# Properties predicted by machine learning for known or invented materials (not simulated directly)

At the ML-r2SCAN+U level, YCrF6 [R32] shows a T$_{Debye}$ of 342 K. According to ML-r2SCAN+rVV10, AcCBr [C2/m, monoclinic] has a T$_{Debye}$ of 169 K. According to ML-r2SCAN+rVV10, NiGeTe$_4$ [P2/m, monoclinic] has a T$_{Debye}$ of 180 K. According to ML-DFT (r2SCAN), SrCa3Mg2Sn2 [Cmcm] has a T$_{Debye}$ of 284 K. According to ML-DFT (r2SCAN), Mg$_2$Si$_3$Ga$_4$Al [P3m1, trigonal] has a T$_{Debye}$ of 345 K. According to ML-DFT (r2SCAN), NbAgPd$_6$ intermetallic [I4/mmm, tetragonal] has a T$_{Debye}$ of 331 K. According to ML-r2SCAN+U, Mg$_5$IrO$_8$ (magnesium iridium oxide) [R-3m, rhombohedral] has a T$_{Debye}$ of 575 K. According to ML-DFT (r2SCAN), IrPtCuAl intermetallic [F-43m, cubic] has a T$_{Debye}$ of 340 K. At the ML-r2SCAN+rVV10 level, Ca6Bi6TeAu [P-42c] shows a T$_{Debye}$ of 177 K. At the ML-DFT (r2SCAN) level, Li$_2$Na$_2$GeO$_4$ [P-1, triclinic] shows a T$_{Debye}$ of 505 K. At the ML-DFT (r2SCAN) level, Mg$_{20}$CN$_3$ [Amm2, orthorhombic] shows a T$_{Debye}$ of 481 K. At the ML-DFT (r2SCAN) level, PtCuLa$_3$Sr$_2$O$_9$ [P-1, triclinic] shows a T$_{Debye}$ of 341 K. According to ML-DFT (r2SCAN), Nb5Rh4Cu [P4/mmm] has a T$_{Debye}$ of 361 K. According to ML-DFT (r2SCAN), Nb2Zr3NiAs4 [P-4m2] has a T$_{Debye}$ of 379 K. According to ML-DFT (r2SCAN), CoCu [R-3m] has a T$_{Debye}$ of 435 K. At the ML-DFT (r2SCAN) level, Al3SbAs4O16 [P21/c] shows a T$_{Debye}$ of 559 K. At the ML-DFT (r2SCAN) level, ordered Na$_{0.5}$K$_{1.5}$O [Ibam, orthorhombic] shows a T$_{Debye}$ of 309 K. According to ML-DFT (r2SCAN), Ca$_4$Pd$_3$Pt intermetallic [P4/mmm, tetragonal] has a T$_{Debye}$ of 234 K. According to ML-DFT (r2SCAN), Ag$_3$Zn intermetallic [Pm-3m, cubic] has a T$_{Debye}$ of 209 K. According to ML-DFT (r2SCAN), Ti$_5$Si$_4$Ru [P4/mmm, tetragonal] has a T$_{Debye}$ of 573 K. According to ML-DFT (r2SCAN), Lu$_3$Cu$_4$Sn$_4$ intermetallic [C2/m, monoclinic] has a T$_{Debye}$ of 288 K. According to ML-DFT (r2SCAN), Sr$_6$SnGa intermetallic [Ibam, orthorhombic] has a T$_{Debye}$ of 179 K. At the ML-DFT (r2SCAN) level, Tb$_3$Fe$_2$As$_3$Pt$_3$Rh$_3$ [P4mm, tetragonal] shows a T$_{Debye}$ of 270 K. According to ML-r2SCAN+rVV10, Pb2Ba2BiTeO [I4mm] has a T$_{Debye}$ of 169 K. According to ML-DFT (r2SCAN), Ca$_5$Ag$_4$Rh$_4$ intermetallic [I4/m, tetragonal] has a T$_{Debye}$ of 244 K. At the ML-r2SCAN+rVV10 level, AgTa$_2$Se$_4$ (silver tantalum selenide) [P3m1, trigonal] shows a T$_{Debye}$ of 213 K. At the ML-DFT (r2SCAN) level, ScPt$_4$Cu intermetallic [F-43m, cubic] shows a T$_{Debye}$ of 289 K. At the ML-DFT (r2SCAN) level, Y3Sc2Pt3In [Amm2] shows a T$_{Debye}$ of 217 K. According to ML-DFT (r2SCAN), Ba$_2$Ca$_3$Mg$_2$ intermetallic [Cmmm, orthorhombic] has a T$_{Debye}$ of 171 K. At the ML-DFT (r2SCAN) level, Ge(C$_2$O$_4$)(OH)$_2$ [C2/c, monoclinic] shows a T$_{Debye}$ of 403 K. At the ML-DFT (r2SCAN) level, Mg$_4$In$_3$Ir$_2$Rh$_2$ intermetallic [Cmmm, orthorhombic] shows a T$_{Debye}$ of 304 K. At the ML-DFT (r2SCAN) level, Mg$_2$LaNbO$_6$ (magnesium lanthanum niobium oxide) [R3, rhombohedral] shows a T$_{Debye}$ of 539 K.